ML-r2SCAN on a learned potential's paths predicts that Y migration by the vacancy mechanism in Y5Ir3 in I4/mcm (path: the easiest) has an activation barrier for hopping of 0.7 eV.